ML estimates for real and hypothetical materials (not calculations)

ML-HSE predicts that triclinic Sr7Y5Os4O24 (space group No. 1) has a hole mass of 6.3 m_e.
ML-r2SCAN+rVV10 predicts that triclinic C10H20N4O3 (space group No. 2) has a hole mass of 9.8 m_e.